1. amorphous La78Ir12Si10 oxide: ML-r2SCAN+rVV10 (remark: a learned potential made the glass) formation energy -3.37 eV/atom